Estimates, from a fitted model

# ML-estimated band-gap energy [electron-volts]
Tl2Mn2ZnCl8, 4.4
Ba0.25Ca0.75Sr2Sb2, 1.4
Pr3MnBi13S25, 0.8
Cu1.85Ca0.66Cd0.44Sn0.96Si0.04S4.1, 1.6
TlInP2S6, 2.5
Cs3Bi1.64Sb0.36Cl9, 3.0
SrAg2SnS4, 1.6
CrTeP, 0.30
MnCoO2, 3.0
AlI7Se, 1.7
Cs6Si2Se3Br18Cl8, 2.5
CsYTe2, 2.5
Rb2IrO3, 0.54
SrZn10P6, 1.1
NaIn0.84Fe0.16O2, 2.8
Si0.9TePb0.1, 0.9
Cs3Te10As3, 0.9
ZnFe2Cu0.04O3.96, 1.8
K2Te0.94S0.06 (No. 225), 2.0
CrTe3As (R-3), 0.23
Ba0.96Er0.04Si2, 1.1
Cs2Lu2HgGeSe6, 2.0
DyCo0.98In0.02O3, 1.5
K3AgSn3Te8, 0.9